| Formula | Space group | Theory | Smallest principal value of unscreened ħω_p [eV] |
|---|---|---|---|
| In2ZrN | Pnna | ML-r2SCAN meta-GGA | 2.33 |
| orthorhombic Sr2NdAlCuAu4 | Amm2 | ML-r2SCAN meta-GGA | 2.98 |
| trigonal Ca10Mg5Sc5Cu8Pd12 | P3m1 | ML-r2SCAN meta-GGA | 2.56 |
| triclinic CaMg21In7Si3Au2 | P1 | ML-r2SCAN meta-GGA | 2.72 |
| CsPd2Sb2 | I4/mmm | ML-r2SCAN+rVV10 | 1.58 |
| Ba6Ti2Pd3Ru | P3m1 | ML-r2SCAN+rVV10 | 1.31 |
| La6MgSc5 | Cmmm | ML-r2SCAN meta-GGA | 2.33 |
| orthorhombic Mg2Pd3Sn | Pbam | ML-r2SCAN meta-GGA | 5.19 |